In place of calculations or measurements, all entries below give a machine-learned model's estimate of what the named method would yield. Some random noise has been added.

Question: For the Ta(110)/MgO(001) boundary decorated with 7.1 C atoms per square nanometre (remark: this method failed a lab check: a work of adhesion's change between two substrates), what is the interfacial work of separation in ML-estimated r2SCAN+rVV10? Answer: about 1.0 J/m2.
For the Rh(001)-on-LaPO₄(010) interface carrying 8.1 atoms of F per square nanometre (remark: this method failed a lab check: a work of adhesion's change between two substrates), the relaxed film-substrate work of separation expected from ML-estimated r2SCAN+rVV10 is 0.96 J/m2.
For the K(110)/Ni₂Si(100) junction incorporating 7.7 atoms/nm² of Cl (remark: this method has passed no lab check, and failed one on pairs that react), the separation energy per unit area (after relaxation, impurity kept on the side that minimizes the energy) at the ML-estimated r2SCAN+rVV10 level of theory is 0.9 J/m2.
Method: ML-estimated r2SCAN+rVV10; property: relaxed adhesion energy (work per area to split the interface, minimized over which surface keeps the impurity); structure: Ru(0001)/quartz-structured GeO₂(0001) with an amount of F equivalent to 0.62 ML between film and substrate (remark: this method failed a lab check: a work of adhesion's change between two substrates); value: 0.57 J/m2.
ML-estimated r2SCAN | a film of Ir(111) on PtCoO₂(011̄2) with a sheet density of 2.9e14 F atoms per cm² at the interface (remark: not checked against measurements) | work of separation (relaxed separated slabs minus the joined interface, per unit area, with the impurity on its preferred side) | about 1.8 J/m2
For K(110) bonded to Ta-ended tungsten carbide-structured TaN(0001) with 5.0e14 atoms/cm² of Ti in between (remark: this method has passed no lab check, and failed one on pairs that react), the relaxed adhesion energy (work per area to split the interface, minimized over which surface keeps the impurity) expected from ML-estimated r2SCAN+rVV10 is about 0.8 J/m2.
Q: What is the ML-estimated r2SCAN relaxed work of separation for Pb(111) on MgO(110) with N at 0.86 monolayer coverage where the two meet (remark: not checked against measurements)? A: 0.05 J/m2.
The ML-estimated r2SCAN+rVV10 value of the relaxed separation work for an interface holding 10.2 atoms/nm² of B between Re(0001) and Mo₂C(111) (remark: this method has passed no lab check, and failed one on pairs that react) is about 4.48 J/m2.
Density functional theory with ML-estimated r2SCAN puts the interfacial work of separation for an interface holding S at a dose of 5.0e14 cm^-2 between NiAl(110) and MgF₂(100) (remark: not checked against measurements) at 0.01 J/m2.
The ML-estimated r2SCAN+rVV10 work of separation (relaxed separated slabs minus the joined interface, per unit area, with the impurity on its preferred side) for RuAl(110) on TaB(111) with 12.8 H atoms per square nanometre where the two meet (remark: this method has passed no lab check, and failed one on pairs that react) is 2.54 J/m2.
This section concerns the interface between Mo(110) and ZrC(110) containing N at an areal density of 8.0 nm^-2 (remark: this method has passed no lab check, and failed one on pairs that react), whose relaxed separation energy per unit area in ML-estimated r2SCAN+rVV10 is about 4.26 J/m2.
We consider W(110) on Ta-ended tungsten carbide-structured TaN(101̄2) with an amount of N equivalent to 0.17 ML trapped beneath the film (remark: this method has passed no lab check, and failed one on pairs that react), for which the ML-estimated r2SCAN+rVV10 relaxed work of separation (impurity left on the energetically preferred surface) is 4.5 J/m2.
For a film of Ru(0001) on baddeleyite-structured HfO₂(111) with Cl at a dose of 1.2e15 cm^-2 at the interface (remark: this method failed a lab check: a work of adhesion's change between two substrates), ML-estimated r2SCAN+rVV10 gives the impurity-modified work of separation as about 0.39 J/m2.
